All results below come from a machine-learned surrogate that estimates what the named method would give; none is a calculation or measurement. Some random noise has been added.

For the interface between Sc (0001) and bixbyite-structured In2O3 (110) containing chlorine at an areal density of 3.4 nm^-2 (remark: this method failed a lab check: a work of adhesion's change between two substrates), we find the ML-estimated r2SCAN+rVV10 work of separation after relaxation to be about 5.4 J/m^2.
With exchange and correlation described by ML-estimated r2SCAN, the best-site segregation energy (interface minus semiconductor interior) for substitutional phosphorus on the Si site at the interface of MoAl5 (relaxed from COD 1522874) on Si (111) (remark: an idealized interface) is about -0.6 eV.
The value we adopt for the ML-estimated HSE06 E_bind (isolated defects minus complex) for neutral defects of the (V_Zn + Mo_Zn) complex in cubic zinc telluride is 2.6 eV.
Entry for tin substituting for Si at the boundary between SiGe (100) and a film of Rh2Ge (remark: an idealized interface): ML-estimated r2SCAN dopant segregation energy (positive if the dopant prefers the semiconductor interior to every interface site) = about -0.3 eV.
ML-estimated r2SCAN+rVV10 puts the relaxed separation work (lower of the values for leaving the impurity on the film or on the substrate) for the Ag (001)-on-TiN (110) interface carrying aluminum at a coverage of 0.44 ML (remark: this method has passed no lab check, and failed one on pairs that react) at about 2.3 J/m^2.
The table lists the ML-estimated HSE06 binding energy (positive if they attract) (between neutral defects) for the C-Al pair (C_Si–Al_Ge) in zinc-blende Si0.5Ge0.5 (alloy with ordered site occupancy) as 0.84 eV.
ML-estimated r2SCAN solute segregation energy (energy with the dopant at its preferred interface site less that with it in the semiconductor) for the copper interstitial located at the Si (111)/LaB6 (relaxed from COD 2104747) boundary (remark: an idealized interface): about -1.2 eV.
We report the ML-estimated r2SCAN best-site segregation energy for aluminum at an interstitial site at the interface of Si (110) with an overlayer of EuSi2 (remark: an idealized interface) as -2.9 eV.
Modelling Ru (0001) on α-cristobalite-structured SiO2 (101) with carbon at a coverage of 1/2 ML between them (remark: not checked against measurements) with ML-estimated r2SCAN, one finds that the relaxed adhesion energy (work per area to split the interface, minimized over which surface keeps the impurity) is 0.1 J/m^2.
ML-estimated r2SCAN predicts the segregation energy (negative when the best interface site is more stable than a site inside the semiconductor) for the Cr_i defect at the interface between Yb3Ge5 and Si (111) (remark: an idealized interface) to be -0.7 eV.
Note that the ML-estimated HSE06 complex binding energy for neutral pair from neutral constituents (> 0 is attractive) for the ruthenium–scandium complex (Ru_Al–Sc_i) in alpha-aluminum oxide (R-3c, no. 167) is about 4.2 eV.
Note that the ML-estimated r2SCAN+rVV10 film-substrate work of separation (including relaxation, with the impurity remaining on the surface where it is more stable) for NiAl (110) on MoC (10-10) with 9.5 atoms/nm² of nitrogen where the two meet (remark: this method has passed no lab check, and failed one on pairs that react) is 2.77 J/m^2.
This section concerns an overlayer of Sr (111) on Ta2C (01-11) with 9.3 fluorine atoms per square nanometre at the buried interface (remark: not checked against measurements), whose relaxed separation energy per unit area in ML-estimated r2SCAN is 1.3 J/m^2.
ML-estimated r2SCAN predicts the minimum segregation energy (interface minus semiconductor interior, at the most favourable site) for the Na_i defect at the interface that Si (100) forms with Zr0.7La0.3O1.85 (remark: an idealized interface; a learned potential made the glass) to be about -2.67 eV.
